Estimates only: a machine-learned model predicted what each named method would give, and no value below is a calculation or measurement. Some random noise has been added.

Using surrogate r2SCAN, we find that the interface segregation energy (referenced to the dopant inside the semiconductor, negative if the best interface site attracts it) for B occupying one Si site at the junction of AuCu and Si(001) (remark: an idealized interface) is -0.5 eV.
Checked the surrogate r2SCAN segregation energy (energy change on moving the dopant from inside the semiconductor to its most stable interface site) for one Nb atom in an interstitial position sitting between the Ta2B film and the Si(001) surface (remark: an idealized interface) and got -2.3 eV.
The surrogate r2SCAN+rVV10 value of the work of separation (relaxed, with the impurity staying on whichever surface gives the lower energy) for MgF2(101) (rutile structure) coated with Tl(0001), with a sheet density of 3.0e14 Si atoms per cm² at the boundary (remark: this method failed a lab check: a work of adhesion's change between two substrates) is 0.19 J/m2.
Going by surrogate HSE06, the binding energy (drop in energy from two distant neutral defects to one neutral pair) for a vacant S site adjacent to an extra Ru atom on the monolayer in monolayer MoS2 should be about 3.00 eV.
For the pair stabilization energy (energy saved by combining two neutral defects into a neutral complex) of one Au atom in place of a host Ga atom and the F_P substitutional defect side by side in zinc-blende GaP, surrogate HSE06 yields 2.65 eV.
For Ti2N(111) (anti-rutile structure) coated with Ta(110), with N at a coverage of 2/3 ML at the boundary (remark: not checked against measurements), we find the surrogate r2SCAN relaxed separation energy per unit area to be 2.59 J/m2.
Surrogate HSE06 predicts the vacancy-dopant cluster binding energy (amount by which the neutral cluster lies below all its isolated neutral parts) for a monovacancy with one Sn and one Se substituted in its first shell in Si (Fd-3m) to be 3.94 eV.
Method: surrogate HSE06; property: binding energy (drop in energy from two distant neutral defects to one neutral pair); structure: P occupying one Cu site directly beside an extra Al atom between lattice sites in cuprite Cu2O; value: 2.9 eV.
The surrogate r2SCAN result for the best-site segregation energy (interface minus semiconductor interior) of one vanadium atom in an interstitial position at the interface between amorphous TiO2 and Ge(001) (remark: an idealized interface; a learned potential made the glass) is -4.3 eV.
